{"formula": "a-(Ga0.72La0.28)2O3", "xc": "an ML model of a learned potential", "mass per unit volume [g/cc]": 4.89}
{"formula": "GaZnAsS", "sg": "R3m", "case": "Cu atom occupying a Zn lattice site (Cu_Zn)", "xc": "ML-r2SCAN with HSE06 band edges", "remark": "further charges may be stable", "acceptor ionization energy (0/-) [eV]": 0.22}
{"formula": "Fe(110)/diamond-type C(111) stack", "xc": "ML-r2SCAN+rVV10 with HSE06 band edges", "n-SBH [eV]": 3.90}
{"formula": "amorphous Hf51Zr27La22 oxide", "xc": "ML-r2SCAN+rVV10", "remark": "a learned potential made the glass", "density (d) [g/cc]": 7.62}
{"formula": "amorphous silicon tantalum oxide (Si0.64Ta0.36O2.18)", "xc": "ML-r2SCAN+rVV10", "remark": "a learned potential made the glass", "density (d) [g/cc]": 4.17}
{"formula": "Cs2AgAuF2Cl4", "sg": "C2/c", "xc": "ML-r2SCAN+rVV10", "average electron effective mass [m_0]": 1.45}
{"formula": "C9H7NO4Zn", "sg": "C2/c", "case": "Cl on O's site", "xc": "ML-DD-RSH-CAM", "remark": "further charges may be stable", "transition level ε(+/0) measured from the VBM [eV]": 3.98}
{"formula": "Cu2HfSi2", "sg": "P4/nmm", "xc": "ML-r²SCAN", "bulk modulus B [GPa]": 156}